Surrogate-model predictions

{"formula": "P6/mmm HfB2(10-11) on a P4/nmm Ta2Se(001) substrate", "xc": "ML-estimated r2SCAN+rVV10", "work of separation [J/m2]": 0.89}